- MgSSe (Se content 50%)/ZnSTe (Te content 68.75%), pseudomorphic on InP(001): ML-HSE06+SOC predicted band gap Eg of MgS0.5Se0.5 3.8 eV
- Hg0.4375Zn0.4375Cd0.125Te/CdTe, pseudomorphic on Zn0.125Cd0.875Se(001): ML-HSE06+SOC predicted band gap Eg of Hg0.4375Zn0.4375Cd0.125Te 0.7 eV
- AlGaSb (Al content 87.5%)/In0.9375Al0.0625P0.6875Sb0.3125, pseudomorphic on InP(001): ML-HSE06+SOC predicted band gap Eg of Al0.875Ga0.125Sb 1.1 eV
- In0.25Al0.125Ga0.625N/In0.125Al0.1875Ga0.6875N, pseudomorphic on GaN(10−10): ML-HSE06+SOC predicted band gap Eg of In0.25Al0.125Ga0.625N 2.6 eV
- In0.125Al0.125Ga0.75As/In0.1875Al0.1875Ga0.625As, pseudomorphic on In0.625Ga0.375P(001): ML-HSE06+SOC predicted band gap Eg of In0.125Al0.125Ga0.75As 1.2 eV
- In0.4375Ga0.5625As0.8125P0.1875/InAsP (P content 81.25%), pseudomorphic on InP(001): ML-HSE06+SOC predicted band gap Eg of In0.4375Ga0.5625As0.8125P0.1875 0.8 eV
- ZnSTe (Te content 93.75%)/AlAsSb (Sb content 87.5%), pseudomorphic on AlSb(110): ML-HSE06+SOC predicted band gap Eg of ZnS0.0625Te0.9375 1.6 eV
- AlGaSb (Al content 31.25%)/In0.875Ga0.125As0.625P0.375, pseudomorphic on InP(110): ML-HSE06+SOC predicted band gap Eg of Al0.3125Ga0.6875Sb 0.7 eV